Estimated by a model fitted to DFT

rhombohedral perovskite LaAlO3, Fe_Al-As_O associate by surrogate HSE06 → binding energy (positive if they attract) (As_O(+7) + Fe_Al(+1) → As_O–Fe_Al(+8)) -0.4 eV
zircon-type HfSiO4, Zn_Si-Al_Si associate by ML-predicted HSE06 → binding energy (positive if they attract) (Al_Si(-1) + Zn_Si(-2) → Al_Si–Zn_Si(-3)) -0.69 eV
cuprite Cu2O, Mn_Cu-Al_Cu associate by estimated HSE06 → binding energy (positive if they attract) (Fermi level at the valence band's top) -1.19 eV
monoclinic ZrO2 (space group P21/c), S on O's site next to interstitial F by ML-estimated HSE06 → binding energy (positive if they attract) (between neutral defects) 1.32 eV
zinc-blende CdTe, V_Cd-Ba_Cd associate by ML-estimated HSE06 → binding energy (positive if they attract) (Fermi level at the conduction band's bottom) 0.32 eV
argutite (GeO2), F_i-C_O associate by estimated HSE06 → binding energy (positive if they attract) (C_O(-2) + F_i(-1) → C_O–F_i(-3)) -0.33 eV
wurtzite GaN, Hf_Ga-C_N associate by surrogate HSE06 → binding energy (positive if they attract) (between neutral defects) 2.91 eV
4H-SiC (space group No. 186), C_i-F_C associate by ML-predicted HSE06 → binding energy (positive if they attract) (F_C(+1) + C_i(0) → F_C–C_i(+1)) 4.32 eV
zinc-blende InP, Cu_In-B_In associate by estimated HSE06 → binding energy (positive if they attract) (B_In(0) + Cu_In(-1) → B_In–Cu_In(-1)) 0.06 eV
monoclinic InGaZnO4 (space group No. 10), P_In-In_Zn associate, ordered alloy structure by ML-HSE06 → binding energy (positive if they attract) (In_Zn(+1) + P_In(+2) → In_Zn–P_In(+3)) -0.47 eV
orthorhombic HfO2 (space group No. 29), V_Hf-Mo_Hf associate by ML-predicted HSE06 → binding energy (positive if they attract) (Mo_Hf(+2) + v_Hf(0) → Mo_Hf–v_Hf(+2)) 0.18 eV
c-In2O3, O_i-Te_O associate by estimated HSE06 → binding energy (positive if they attract) (Te_O(+4) + O_i(+1) → Te_O–O_i(+5)) 1.51 eV